Learned estimates of DFT results for real and hypothetical materials (not first-principles results).

1. Sr2N (distrontium nitride) in R-3m, no. 166: ML-r2SCAN meta-GGA resistivity ρ at 300 K 12.3 μΩ·cm